{"compound": "BaTaAs", "space_group": "P213", "method": "ML-r2SCAN+rVV10", "remark": "without LO-TO splitting", "highest-frequency Γ mode without LO–TO splitting [cm^-1]": 242}
{"compound": "RhSr₃BaSe₄O₂", "space_group": "R3̄c", "method": "ML-PBEsol+U", "remark": "without LO-TO splitting", "highest-frequency Γ mode without LO–TO splitting [cm^-1]": 480}
{"compound": "BaAgYTe3", "space_group": "P21/m", "method": "ML-r2SCAN", "remark": "without LO-TO splitting", "highest-frequency Γ mode without LO–TO splitting [cm^-1]": 165}
{"compound": "ZnAsGaO₄", "space_group": "R3m", "method": "ML-r2SCANh", "remark": "without LO-TO splitting", "highest-frequency Γ mode without LO–TO splitting [cm^-1]": 788}
{"compound": "CeEuF6", "space_group": "Fm-3m", "method": "ML-r2SCAN+U", "remark": "without LO-TO splitting", "highest-frequency Γ mode without LO–TO splitting [cm^-1]": 506}
{"compound": "PdB₂O₄", "space_group": "I4̄2d", "method": "ML-r2SCAN0", "remark": "without LO-TO splitting", "highest-frequency Γ mode without LO–TO splitting [cm^-1]": 1180}
{"compound": "Mn₃Cs₂Se₄", "space_group": "Ibam", "method": "ML-r2SCAN+rVV10", "remark": "without LO-TO splitting", "highest-frequency Γ mode without LO–TO splitting [cm^-1]": 251}
{"compound": "Tl₂Dy₂Ge₂Te₃O₁₄", "space_group": "P2₁/c", "method": "ML-r2SCANh", "remark": "without LO-TO splitting", "highest-frequency Γ mode without LO–TO splitting [cm^-1]": 869}
{"compound": "MgBe2(PO4)2", "space_group": "P-4", "method": "ML-r2SCAN", "remark": "without LO-TO splitting", "highest-frequency Γ mode without LO–TO splitting [cm^-1]": 1172}
{"compound": "Pt₂Ni₃V₆Mg₂O₂₂", "space_group": "C2/m", "method": "ML-r2SCAN+U", "remark": "without LO-TO splitting", "highest-frequency Γ mode without LO–TO splitting [cm^-1]": 945}
{"compound": "K₂Ge₆O₁₃", "space_group": "C2/m", "method": "ML-r2SCANh", "remark": "without LO-TO splitting", "highest-frequency Γ mode without LO–TO splitting [cm^-1]": 949}
{"compound": "SrGe2Ti2O7", "space_group": "P-1", "method": "ML-HSE06", "remark": "without LO-TO splitting", "highest-frequency Γ mode without LO–TO splitting [cm^-1]": 881}
{"compound": "NbRbOI₄", "space_group": "C2", "method": "ML-r2SCAN+rVV10", "remark": "without LO-TO splitting", "highest-frequency Γ mode without LO–TO splitting [cm^-1]": 629}
{"compound": "NaSrHfTaO6", "space_group": "Pc", "method": "ML-r2SCAN", "remark": "without LO-TO splitting", "highest-frequency Γ mode without LO–TO splitting [cm^-1]": 895}
{"compound": "Co₂RbCsCl₈", "space_group": "P1̄", "method": "ML-r2SCAN+U+rVV10", "remark": "without LO-TO splitting", "highest-frequency Γ mode without LO–TO splitting [cm^-1]": 371}
{"compound": "Ca₄Te₃Se", "space_group": "Cmmm", "method": "ML-r2SCAN+rVV10", "remark": "without LO-TO splitting", "highest-frequency Γ mode without LO–TO splitting [cm^-1]": 216}
{"compound": "SrZnTe₂S₈", "space_group": "R3̄", "method": "ML-r2SCAN", "remark": "without LO-TO splitting", "highest-frequency Γ mode without LO–TO splitting [cm^-1]": 411}
{"compound": "Rb2W2O7", "space_group": "C2/m", "method": "ML-r2SCAN", "remark": "without LO-TO splitting", "highest-frequency Γ mode without LO–TO splitting [cm^-1]": 1001}
{"compound": "Rb₂Te₂", "space_group": "P1", "method": "ML-r2SCAN+rVV10", "remark": "without LO-TO splitting", "highest-frequency Γ mode without LO–TO splitting [cm^-1]": 163}
{"compound": "Ni₃Co₁₃", "space_group": "Amm2", "method": "ML-r2SCAN", "remark": "without LO-TO splitting", "highest-frequency Γ mode without LO–TO splitting [cm^-1]": 298}
{"compound": "ZrCl₄", "space_group": "P2/c", "method": "ML-r2SCAN+rVV10", "remark": "without LO-TO splitting", "highest-frequency Γ mode without LO–TO splitting [cm^-1]": 390}
{"compound": "CsBrO₃", "space_group": "R3m", "method": "ML-r2SCAN", "remark": "without LO-TO splitting", "highest-frequency Γ mode without LO–TO splitting [cm^-1]": 791}
{"compound": "IrK₃Cl₆", "space_group": "P2₁/c", "method": "ML-r2SCAN+rVV10", "remark": "without LO-TO splitting", "highest-frequency Γ mode without LO–TO splitting [cm^-1]": 312}
{"compound": "CaCs₂Cl₄", "space_group": "Pnma", "method": "ML-r2SCAN", "remark": "without LO-TO splitting", "highest-frequency Γ mode without LO–TO splitting [cm^-1]": 307}